Tl3Cd on amorphous HfO2 with 7 O/nm² between them by ML-r²SCAN (remark: a learned potential made the glass; this method failed a lab check) → Φ_m,eff 5.1 eV
a-ZrO2–Sc3Nb interface by ML-r²SCAN (remark: a learned potential made the glass; this method failed a lab check) → Φ_m,eff 3.6 eV
a-Al2O3–OsLu interface by ML-r²SCAN (remark: a learned potential made the glass; this method failed a lab check) → Φ_m,eff 3.4 eV
a-HfO2–Ta3Bi interface, interfacial oxygen 7 nm⁻² by ML-r²SCAN (remark: a learned potential made the glass; this method failed a lab check) → Φ_m,eff 4.1 eV
a-HfO2–crystalline Zr3ScC4 interface, interfacial oxygen 2 nm⁻² by ML-r²SCAN (remark: a learned potential made the glass; this method failed a lab check) → Φ_m,eff 3.4 eV
a-ZrO2–largely disordered Hf3Rh interface, interfacial oxygen 7 nm⁻² by ML-r²SCAN (remark: a learned potential made the glass; this method failed a lab check) → Φ_m,eff 3.5 eV
a-HfSiO4–Sr3Re interface by ML-r²SCAN (remark: a learned potential made the glass; this method failed a lab check) → Φ_m,eff 3.6 eV
a-HfO2–HfW interface by ML-r²SCAN (remark: a learned potential made the glass; this method failed a lab check) → Φ_m,eff 3.5 eV
Ru3Al on amorphous ZrO2 by ML-r²SCAN (remark: a learned potential made the glass; this method failed a lab check) → Φ_m,eff 4.3 eV
a-SiO2–Mo3Cr interface by ML-r²SCAN (remark: a learned potential made the glass; this method failed a lab check) → Φ_m,eff 4.0 eV
a-HfO2–crystalline Hf3TiN4 interface, interfacial oxygen 7 nm⁻² by ML-r²SCAN (remark: a learned potential made the glass; this method failed a lab check) → Φ_m,eff 4.5 eV
a-HfO2–Ag3Mg interface by ML-r²SCAN (remark: a learned potential made the glass; this method failed a lab check) → Φ_m,eff 3.6 eV
a-ZrO2–Ti3Ni interface by ML-r²SCAN (remark: a learned potential made the glass; this method failed a lab check) → Φ_m,eff 3.8 eV
a-HfSiO4–crystalline HfNbN2 interface by ML-r²SCAN (remark: a learned potential made the glass; this method failed a lab check) → Φ_m,eff 4.8 eV
a-HfSiO4–PtTl interface by ML-r²SCAN (remark: a learned potential made the glass; this method failed a lab check) → Φ_m,eff 4.3 eV
a-ZrO2–crystalline CoZr interface by ML-r²SCAN (remark: a learned potential made the glass; this method failed a lab check) → Φ_m,eff 3.6 eV